Throughout this document, values are a machine-learned model's estimates of what the named functional would produce, not calculations or measurements. Some random noise has been added.

Estimated interfacial work of separation for the Cu(111)/rock salt-type ZrN(110) interface with O at an areal density of 6.8 nm^-2 (remark: this method has passed no lab check, and failed one on pairs that react) (estimated r2SCAN+rVV10): about 0.71 J/m2.
Density functional theory with estimated HSE06 puts the pair binding energy (neutral charge states, negative if unbound) for ZnSe containing Ru substituting for Zn and F at a site normally held by Se as nearest neighbours at 0.84 eV.
This section concerns one Pd atom in place of a host Ca atom adjacent to one Ag atom in an interstitial position in fluorite CaF2 (remark: all defects neutral), whose pair binding energy in estimated HSE06 is 2.6 eV.
For an extra B atom between lattice sites directly beside the Br-on-C substitution in 4H-SiC, estimated HSE06 gives the neutral-pair binding energy (positive when the pair is more stable than its separate neutral parts) as -0.06 eV.
The separation energy per unit area (after relaxation, impurity kept on the side that minimizes the energy) that estimated r2SCAN assigns to the Cu(111)/MoO2(010) (tugarinovite structure) interface after the addition of B at 0.42 monolayer coverage (remark: not checked against measurements) is about 1.38 J/m2.
The defect-pair binding energy obtained with estimated HSE06 for the nearest-neighbour configuration of the Fe interstitial and an extra Zr atom between lattice sites in HfO2 (Pca21) (remark: all defects neutral) is 0.6 eV.
Modelling a substitutional Sb atom at the buried interface of PdCu-covered Ge(001) (remark: an idealized interface) with estimated r2SCAN, one finds that the segregation energy (dopant energy at the best interface site minus that inside the semiconductor) is about -1.1 eV.
Method: estimated r2SCAN+rVV10; property: relaxed adhesion energy (work per area to split the interface, minimized over which surface keeps the impurity); structure: the interface between Co(0001) and ZrO2(001) (baddeleyite structure) containing F at an areal density of 9.9 nm^-2 (remark: this method failed a lab check: a work of adhesion's change between two substrates); value: 1.25 J/m2.
Q: What is the estimated r2SCAN relaxed film-substrate work of separation for the Zn(0001)-on-β-NaFeO2-type LiGaO2(100) interface carrying 3.2 atoms/nm² of C (remark: not checked against measurements)? A: about 1.28 J/m².
The estimated r2SCAN functional places the segregation energy (negative when the best interface site is more stable than a site inside the semiconductor) for As on the Si sublattice at the interface of Si(001) with an overlayer of Ni (remark: an idealized interface) at -0.8 eV.
The table lists the estimated r2SCAN interface segregation energy for Ge at a site normally held by Si at the junction of amorphous Ga0.9Al0.1O1.5 and Si(001) (remark: an idealized interface; a learned potential made the glass) as about 0.4 eV.
For the interstitial binding energy (relative to the existing neutral cluster and a distant neutral interstitial, positive if bound) for the dopant-decorated vacancy SnV in Si (Fd-3m) with interstitial W attached, the estimated HSE06 value is about 2.7 eV.
The entry for the defect in Ge made by adding interstitial Ni to a single Ga2V defect (remark: all defects neutral) records the estimated HSE06 binding energy of the added interstitial as about 2.5 eV.
In this work, the relaxed work of separation for MgB-ended MgB2(10-14) (aluminium diboride structure) coated with Al(111), with 1.9 Si atoms per square nanometre at the boundary (remark: not checked against measurements) at the estimated r2SCAN level is about 1.9 J/m2.
Our estimated HSE06 estimate of the neutral-state binding energy for the nearest-neighbour configuration of interstitial Pd and Sb on the Ge sublattice in germanium is 0.4 eV.
